Rough figures, taken from calculations and perturbed at random

diamond cubic Si (Fd-3m), In on Si's site next to interstitial C by approximate HSE06 => binding energy of the pair in charge state 0 0.72 eV
polar orthorhombic HfO2, single Ti atom replacing Hf in the first coordination shell of Al substituting for Hf by approximate HSE06 (remark: the host may rearrange around Al_Hf–Ti_Hf(+1)) => binding energy (positive if they attract) (Al_Hf(0) + Ti_Hf(+1) → Al_Hf–Ti_Hf(+1)) 0.17 eV
InGaZnO4 (P2/m), Sn atom occupying a Ga site paired with a F atom at an interstitial site, an ordered alloy by approximate HSE06 (remark: F_i can rearrange into a lower defect) => pair binding energy for a Fermi level at mid-gap 0.66 eV
wurtzite GaN, vacancy of Ga next to interstitial F by approximate HSE06 (remark: v_Ga–F_i(0) can rearrange into a lower defect; v_Ga–F_i can rearrange into a lower defect) => transition level below conduction band (0/-1) 1.44 eV